Estimates, from a fitted model

Columns: ML-estimated linear thermal expansion coefficient [10⁻⁶/K]; ML-estimated mean atomic volume [Å³]
Mg2V2H4O9 is 12.2 10.31
HHfO3Cl is 16.1 14.37
Nd0.68Ho0.32 is 12.6 32.8
La3Pd5 is 14.2 21.4
V3C2 is 8.0 9.91
scandium tellurate (Sc2TeO6) is 5.4 11.59
Mo3N2 (Ia-3) is 7.5 11.10
Na0.97Cs0.03Ge (P2_1/c) is 33.8 26.3
Pr6Si2B is 10.8 26.9
SnC is 4.3 15.80
Zr2SAs is 9.7 18.87
GePd2 is 17.0 14.68
SiC4In4 is 9.5 16.25
Si2Cl3F11 (P2_1/c) is 31.1 15.96
ScCuSb2 (P4/nmm) is 15.2 20.8
ScBe13Rh3 is 10.0 9.65